# Neural-network predictions for real and hypothetical materials (not simulated directly)

We ran ML-r²SCAN+rVV10 with HSE06 band edges on Sn vacancy in ZrSnTe4 (Cmc21) (remark: further charges may be stable) and found that its transition level above valence band (0/-1) is 0.23 eV.

We ran ML-HSE on substitutional C on the O site in lithium orthogermanate (Cmcm) (remark: further charges may be stable) and found that its transition level above valence band (0/-1) is 4.12 eV.

When a Se-on-Tb antisite defect in At3BrFr9O6SeTb (P-1) is calculated with ML-r²SCAN+rVV10 with HSE06 band edges (remark: further charges may be stable; 4f levels left out), the transition level above valence band (0/-1) is 1.54 eV.

When substitutional N on the O site in K2Zn(H2P2O7)2·2H2O (P-1) is calculated with ML-HSE (remark: further charges may be stable), the transition level above valence band (0/-1) is 2.51 eV.